Estimates for ideal, clean interfaces

{"formula": "monoclinic HfO₂(111)/tetragonal HgCdTe₂(100) [zincblende (110)]", "xc": "ML-predicted r2SCAN+rVV10", "interfacial work of separation [J/m²]": 0.4}
{"formula": "orthorhombic Ru₄Si₃(010)/cubic FeNi₃(111)", "xc": "ML-predicted r2SCAN+rVV10", "interfacial work of separation [J/m²]": 4.3}